Task: estimate the ML-r²SCAN+rVV10 result for W2CrSe4S2 (Pc).
Answer: predicted band gap 0.00 eV

Task: estimate the ML-r²SCAN result for Pt9Cu3Ti3Sc (R-3m).
Answer: predicted band gap 0.00 eV